Estimates, from a fitted model

Columns: ML-estimated Debye temperature θ_D [kelvins]; ML-estimated energy of formation [eV/atom]
Lu2Ni3Mo5 is 300 -0.14
SnP2 is 310 -0.13
Zr0.6Hf0.4 is 240 -0.06
Ca2SnRh2 is 250 -0.64
BaY2Ni0.95Mn0.05O5 is 390 -3.1
Lu2Pt2Pd is 220 -1.1
ScLu2 is 200 -0.13
Ta6Ti9Sb8 is 290 -0.50